Q: What does ML-HSE06 give for Ni<sub>2</sub>GeO<sub>3</sub> (P2<sub>1</sub>2<sub>1</sub>2<sub>1</sub>, No. 19)?
A: The predicted E<sub>gap</sub> is 2.50 eV.

Q: What does ML-r2SCAN give for the (02-21) surface of Fe3NiGe4 (R3)?
A: The surface energy σ is 1.10 J/m2.

Q: What does ML-r2SCAN give for the Zn<sub>3</sub>LaO<sub>7</sub>As (20-1) surface (Cm, No. 8) (from the bulk band edges)?
A: The ionization potential (IP) is 6.50 eV.

Task: estimate the ML-r2SCAN result for GaAgRb<sub>2</sub>F<sub>6</sub> (Pba2, No. 32).
Answer: predicted E<sub>gap</sub> 3.15 eV

Task: estimate the ML-HSE06 with spin–orbit coupling result for Al<sub>0.1875</sub>Ga<sub>0.8125</sub>As<sub>0.625</sub>P<sub>0.375</sub>/InAlAs (31.25% In), coherently strained to (001)-oriented In<sub>0.625</sub>Al<sub>0.375</sub>As (remark: this method failed a lab check).
Answer: band offset VBM(first layer) − VBM(second layer) 0.32 eV

Task: estimate the ML-r2SCAN result for Pd and Si on each other's sites in PdSi2 (Fm-3m) (charge: 0).
Answer: close anti-site pair energy 1.03 eV

Task: estimate the ML-r²SCAN+rVV10 with HSE06 band edges result for orthorhombic CrB(111)/cubic SiC<sub>2</sub>N<sub>4</sub>(110) (remark: this method failed a lab check).
Answer: n-type Schottky barrier 3.03 eV

Q: What does ML-r²SCAN+rVV10 give for the WInPaSr<sub>2</sub>O<sub>9</sub> (001) surface (C2/m, No. 12)?
A: The ionization potential (IP) is 5.55 eV.